Neural-network predictions for known or invented materials (not simulated directly):

compound, theory, result
"Ca2Ta2O7(110)/Si(100) heterostructure, lattice match 2", ML-r²SCAN+rVV10 with HSE06 band edges, valence-band offset (Ca2Ta2O7 minus Si) -2.28 eV
Cu2CdGeTe4(110)/Ga7Te10(01-12) heterostructure, ML-r²SCAN+rVV10 with HSE06 band edges, valence-band offset (Cu2CdGeTe4 minus Ga7Te10) 0.21 eV
F-43m ZnS(110) on I-42d ZnSnP2(100), ML-r²SCAN+rVV10 with HSE06 band edges, valence-band offset (ZnS minus ZnSnP2) -0.96 eV
I41/a ZrGeO4(001) on Fm-3m CaTe(100), ML-r²SCAN+rVV10 with HSE06 band edges, valence-band offset (ZrGeO4 minus CaTe) -4.04 eV
F-43m GaSb(110) on Pn-3m SiC2N4(110), ML-r²SCAN+rVV10 with HSE06 band edges, valence-band offset (GaSb minus SiC2N4) 2.53 eV
TaVO5(100)/RbLaS2(10-14) heterostructure, ML-r²SCAN+rVV10 with HSE06 band edges, valence-band offset (TaVO5 minus RbLaS2) -2.93 eV
SrSe(100)/CaPtF6(01-12) heterostructure, ML-r²SCAN+rVV10 with HSE06 band edges, valence-band offset (SrSe minus CaPtF6) 3.31 eV
AuI(001)/BP(110) heterostructure, ML-r²SCAN+rVV10 with HSE06 band edges, valence-band offset (AuI minus BP) 0.54 eV
"KZnF3(100)/CdH2(001) [Pnma] heterostructure, lattice match 2", ML-r²SCAN+rVV10 with HSE06 band edges, valence-band offset (KZnF3 minus CdH2) -2.10 eV
I41/a NbO2(100) on P-4m2 AlInP2(001) [zincblende (100)], ML-r²SCAN+rVV10 with HSE06 band edges, valence-band offset (NbO2 minus AlInP2) -0.25 eV
Bi4Si3O12(110)/rhombohedral Al2O3(0001) heterostructure, ML-r²SCAN+rVV10 with HSE06 band edges, valence-band offset (Bi4Si3O12 minus Al2O3) 0.23 eV
"Si(111)/SiC2N4(110) heterostructure, lattice match 2", ML-r²SCAN+rVV10 with HSE06 band edges, valence-band offset (Si minus SiC2N4) 2.00 eV